ML-HSE06+SOC predicts that the ZnTe₀.₃₇₅S₀.₆₂₅/Al₀.₈₇₅Ga₀.₁₂₅As₀.₈₇₅Sb₀.₁₂₅ heterojunction on GaAs(001) (remark: this method failed a lab check) has a conduction band offset (Al₀.₈₇₅Ga₀.₁₂₅As₀.₈₇₅Sb₀.₁₂₅ relative to ZnS₀.₆₂₅Te₀.₃₇₅) of 0.00 eV.
ML-r2SCAN with HSE06 band edges gives interstitial Ga in CsY2TlGa6O14 (space group P-1) (in the growth that favours it most) (remark: further charges may be stable) an E_form (EF at midgap) of 1.85 eV.
ML-r2SCAN with HSE06 band edges predicts that a gallium-on-strontium antisite (Ga_Sr) in Ga₄SrBaO₈ (space group I4₁/a) (in the growth that favours it most) (remark: further charges may be stable) has an E_form (EF at midgap) of 1.87 eV.
ML-HSE06 gives MoErCe₂K₆F₂₀ (space group Cm) (remark: 4f levels left out) a predicted electronic band gap of 1.82 eV.
ML-r²SCAN predicts that Mg₂Ta₆O₂₁Se₂ (space group C2/m) has a static dielectric constant of 30.0.
ML-r2SCAN+rVV10 gives tantalum hafnium niobium lanthanum oxide glass (Hf/(Ta+Hf+Nb+La) = 0.24, Nb/(Ta+Hf+Nb+La) = 0.15, La/(Ta+Hf+Nb+La) = 0.12) (remark: a learned potential made the glass) a formation energy E_f of -3.26 eV/atom.
ML-HSE06+SOC predicts that the Al₀.₁₂₅In₀.₈₇₅As/Ga₀.₃₇₅In₀.₆₂₅Sb heterojunction on InP(001) (remark: this method failed a lab check) has a conduction band offset (In₀.₆₂₅Ga₀.₃₇₅Sb relative to In₀.₈₇₅Al₀.₁₂₅As) of 0.53 eV.
ML-r²SCAN gives AlAuSc₂ (space group P4/mmm) an intraband plasma frequency of 4.15 eV.
ML-r²SCAN gives the (10-1) surface of Ag7CuNa8Se8S8 (space group P-1) a surface energy γ of 0.26 J m⁻².
ML-r²SCAN predicts that AgBi₂Sr₅ (space group I4/mcm) has an intraband plasma frequency of 1.06 eV.
ML-r2SCAN+rVV10 predicts that P-31m SrSb2O6(11-20) on P21/c La2SiO5(10-1) (remark: this method failed a lab check) has a W_sep of 1.42 J m⁻².
ML-r2SCAN+rVV10 gives lead aluminum phosphorus oxide glass (Al/(Pb+Al+P) = 0.19, P/(Pb+Al+P) = 0.09) (remark: a learned potential made the glass) a formation energy E_f of -1.84 eV/atom.